A fitted model's guesses for real and hypothetical materials (not simulated directly):

[ML-r2SCAN] Li3O8Si2Tm in Pnnm, evaluated at temperature T = 300 K: median heat-carrier lifetime = 9.1 ps
[ML-r2SCAN] Ga2MgO6Ti in P2_1/c, evaluated at temperature T = 300 K: median heat-carrier lifetime = 9.2 ps
[ML-r2SCAN] Li6Nb2O11Sr3 in Pmma, evaluated at temperature T = 300 K: median heat-carrier lifetime = 6.3 ps
[ML-r2SCAN+rVV10] BaMgS3Sr in Pnma, evaluated at temperature T = 300 K: median heat-carrier lifetime = 11.1 ps
[ML-r2SCAN+rVV10] NdPS4 in I4_1/acd, evaluated at temperature T = 300 K: median heat-carrier lifetime = 27.1 ps
[ML-r2SCAN] Mg2Se4Ti in Pnma, evaluated at temperature T = 300 K: median heat-carrier lifetime = 9.6 ps
[ML-r2SCAN] P6Si2Sr5 in C2/c, evaluated at temperature T = 300 K: median heat-carrier lifetime = 14.1 ps
[ML-r2SCAN] AlF5Hg in C2/c, evaluated at temperature T = 300 K: median heat-carrier lifetime = 1.60 ps
[ML-r2SCAN] olivine-type Mg2Se4Sn, evaluated at temperature T = 300 K: median heat-carrier lifetime = 13.4 ps
[ML-r2SCAN] CuO2Se2Sr2Zn in P3m1, evaluated at temperature T = 300 K: median heat-carrier lifetime = 8.7 ps
[ML-r2SCAN] Lu3YO6 in R-3, at 300 K: median heat-carrier lifetime = 43 ps
[ML-r2SCAN+rVV10] Ba2BiMg2OSb in I4mm, evaluated at temperature T = 300 K: median heat-carrier lifetime = 16.4 ps
[ML-r2SCAN+U] F6MoV in R-3, evaluated at temperature T = 300 K: median heat-carrier lifetime = 7.6 ps
[ML-r2SCAN] CaF8Sr3 in I4/mmm, evaluated at temperature T = 300 K: median heat-carrier lifetime = 8.1 ps
[ML-r2SCAN+rVV10] GeH6Na2O6 in R3, evaluated at temperature T = 300 K: median heat-carrier lifetime = 5.1 ps
[ML-r2SCAN] GeNaO4Tb in Pnma, evaluated at temperature T = 300 K: median heat-carrier lifetime = 13.4 ps